Estimates, from a fitted model

# ML-estimated a-axis lattice constant [Å]; ML-estimated enthalpy of formation ΔH_f [eV atom⁻¹]
Y3BWO9 (P63): 8.60 -3.31
ScIn2 (P-3m1): 4.681 -0.50
CaNaF4 (I4/mcm): 5.877 -3.24
SrFePdN2 (I4/mmm): 4.063 -0.49
Pr3Si6As11 (P4bm): 9.80 -0.58
Zr4Ge2O (Fd-3m): 10.18 -1.47
Sr2Cu2S2CoN2 (I4/mmm): 3.906 -0.81
Ce4CdRh (F-43m): 13.66 -0.42
CuCo2S2.52Se1.48 (Fd-3m): 8.76 -0.46
MgSbRu2 (Fm-3m): 6.186 -0.29